Crystal & Space group & System & Functional & Remark & (+/0) CTL above the VBM [eV] \\
\hline
KNdS$_2$ & R$\bar{3}$m, #166 & Lu-for-Nd substitution & ML-r²SCAN+rVV10 with HSE06 band edges & further charges may be stable; 4f levels left out & 0.09 \\
ordered Hf$_{0.5}$Ti$_{0.5}$O$_2$ & P$\bar{1}$, #2 & interstitial H & ML-DD-RSH-CAM & further charges may be stable & 4.30 \\
BeGa$_2$Te$_2$ & I4$_1$/amd, #141 & Co-for-Te substitution & ML-r²SCAN with HSE06 band edges & further charges may be stable & 0.01 \\
Ba$_2$HfSnO$_6$ & P4mm, #99 & Sn-on-Hf antisite & ML-r²SCAN with HSE06 band edges & further charges may be stable & 0.32 \\
Ba$_2$TiSiP$_4$ & C2/m, #12 & P-on-Ba antisite & ML-r²SCAN with HSE06 band edges & further charges may be stable & 0.79 \\
ordered Sr$_{0.5}$Ca$_{0.5}$ZrO$_3$ & P321, #150 & Ca-on-Sr antisite & ML-r²SCAN with HSE06 band edges & further charges may be stable & 0.82 \\
MgTe & F-43m & I on Te's site & ML-r²SCAN+rVV10 with HSE06 band edges & further charges may be stable & 3.26 \\
yttrium orthovanadate & I4$_1$/a, #88 & N-for-O substitution & ML-HSE06 & further charges may be stable & 1.92 \\
RhSnTe & P2$_1$/c, #14 & native Te interstitial & ML-r²SCAN+rVV10 with HSE06 band edges & further charges may be stable & 0.33 \\
Ba2TiS4 & P21/m & Br on S's site & ML-r²SCAN+rVV10 with HSE06 band edges & further charges may be stable & 2.43 \\
bismuth germanate & Pc, #7 & Ge-on-Bi antisite & ML-HSE06 & further charges may be stable & 2.31 \\
Y3IrO6 & R-3 & Cl on O's site & ML-r²SCAN with HSE06 band edges & further charges may be stable & 1.70 \\
Li$_2$MgBr$_4$ & Cmmm, #65 & Sc-for-Mg substitution & ML-HSE06 & further charges may be stable & 4.06 \\
Ba$_2$MgGe$_2$O$_7$ & P$\bar{4}$2$_1$m, #113 & N-for-O substitution & ML-DD-RSH-CAM & further charges may be stable & 2.33 \\
Cs$_3$IO$_5$ & Cmcm, #63 & Br-for-O substitution & ML-r²SCAN with HSE06 band edges & further charges may be stable & 1.63 \\
Rb$_3$CoO$_2$ & Pnma, #62 & native Co interstitial & ML-r²SCAN with HSE06 band edges & further charges may be stable & 1.48 \\